Estimates, from a fitted model

Columns: ML-estimated melting point T_m [K]; ML-estimated thermal conductivity κ [W/(cm K)]; ML-estimated highest optical mode frequency [cm⁻¹]; ML-estimated formation energy [eV/at.]; ML-estimated modulus of rigidity [gigapascals]
ScTl = 1530 0.24 160 -0.43 24
CuIn0.85Zn0.15Se2 = 1186 0.032 230 -0.53 22
OsI4 = 617 0.010 230 -0.05 8
ZrC0.435S0.435 = 2751 0.27 540 -1.51 110
Cu2CdGa2Se5 (Cm, #8) = 1246 0.024 260 -0.59 25
KTa2SbSe10 = 989 0.0071 310 -0.62 11
SrAl3 = 1275 0.21 340 -0.26 33
Ba3Br = 1055 0.069 91 -1.03 6.6
CrO = 2310 0.15 430 -1.94 63
Lu2PtS4 = 1858 0.026 360 -1.68 35
TePt2 (Fd-3m, #227) = 1515 0.24 200 -0.18 38
SnHBr = 368 0.015 1600 -0.36 7.8
SeF = 324 0.016 470 -0.97 6.2
ClSi = 554 0.038 540 -0.80 8
Cr3PtS8Cu2 = 1360 0.023 400 -0.69 39
YbCl4 = 696 0.014 330 -2.06 8